Within ML-r2SCAN with hybrid band edges, amorphous Sn0.8Ti0.2O1.22N0.52 on GaN (remark: a learned potential made the glass; this method failed a lab check) is found to have an electron injection barrier of -0.46 eV. A (102)-oriented surface of Ga1 Nb3 O9 (space group P2_1) was studied in ML-DFT-PBEsol, where its ionization potential equals 7.32 eV. Within ML-r2SCAN with HSE06's shift, amorphous Hf53Al47 oxynitride with 37% N (remark: a learned potential made the glass; this method failed a lab check) is found to have a predicted Tauc band gap of 3.84 eV. Within ML-r2SCAN+rVV10 with HSE06 band edges, the NbN (100)/ML PtTe2 contact (remark: this method failed a lab check) is found to have a Schottky barrier height for electrons of 0.58 eV. As1 In1 O1 Sr1 (space group P6_3mc) was studied in ML-DFT-HSE06, where its high-frequency relative permittivity equals 6.73. Within ML-DFT-r2SCAN, Hg in Au at 700 K is found to have a grain-boundary segregation free energy ΔG_seg of -0.26 eV. Within ML-DFT-HSE06, SrMg2SeSO (space group P1) is found to have a predicted E_gap of 3.85 eV. the Cu(I) alloy at 850 K was studied in ML-DFT-r2SCAN, where its grain-boundary segregation free energy ΔG_seg equals -1.26 eV. Within ML-DFT-r2SCAN, a neutral Ge vacancy (V_Ge) in orthorhombic MoGe2 (under germanium-rich conditions) is found to have a formation enthalpy of 2.23 eV. bilayer ZrNI was studied in ML-r2SCAN+rVV10 (remark: this method failed a lab check), where its ideal work of separation equals 0.261 J/m2. a CdRh electrode on amorphous ZrO2 was studied in ML-DFT-r2SCAN (remark: a learned potential made the glass), where its unrelaxed work of adhesion equals 0.79 J/m2. Within ML-r2SCAN+rVV10, C6H16N2O6 (space group P21) is found to have an effective mass (holes) of 10.6 m₀.